Output of a DFT surrogate for materials that may not exist (not first-principles results).

We ran ML-r2SCAN with HSE06 band edges on zirconium on the yttrium site (Zr_Y) in BaO₁₇Si₅Y₄ in #11 (remark: further charges may be stable) and found that its transition level above valence band (0/-1) is 6.48 eV.

When Sb on Sr's site in Sr2SiO4 in P21/c is calculated with ML-r2SCAN with HSE06 band edges (remark: further charges may be stable), the transition level above valence band (0/-1) is 3.93 eV.